Machine-learning estimates, not calculations

hexagonal Ta4AlC3(0001)/tetragonal Ni2B(110) interface
functional: estimated r²SCAN+rVV10
work of separation W_sep: 5 J m⁻²